# Neural-network predictions for possibly hypothetical materials (not calculations)

the La0.5Bi0.5Al0.75Sc0.25O3/PbZrO3 heterojunction, pseudomorphic on BiScO3(001) was studied in an ML model of a dielectric-dependent hybrid + spin-orbit coupling (remark: this method failed a lab check), where its barrier height for electrons going from La0.5Bi0.5Al0.75Sc0.25O3 to PbZrO3 equals -0.11 eV.
Sr6RhCu [C2/m] was studied in ML-r²SCAN+rVV10, where its ΔHf equals -0.06 eV atom⁻¹.
Within ML-HSE06 + spin-orbit coupling, Al0.125Ga0.875As0.375P0.625/GaP on GaAs(001) (remark: this method failed a lab check) is found to have a barrier height for holes going from Al0.125Ga0.875As0.375P0.625 to GaP of 0.04 eV.
Within ML-r²SCAN, SiOS [P2_1/c] is found to have an ε∞ of 3.20.
a KBaSbAu(22-1) slab [Cm] was studied in ML-r²SCAN+rVV10, where its IP equals 2.95 eV.
Within ML-r²SCAN, a neutral Ga-site vacancy in Cr2GaRh9 [P4/mmm] (in the gallium-rich limit) is found to have a defect formation energy of 3.12 eV.
a ScFe4Ag8(11-20) slab [P3m1] was studied in an ML model of the study of adsorption in HSE06 (starting from r²SCAN's structures), where its ΔE_ads(OH) at the HSE06 level equals -1.24 eV.
KCaTlTe [F-43m] was studied in ML-r²SCAN+rVV10, where its CBM effective mass equals 0.42 m_e.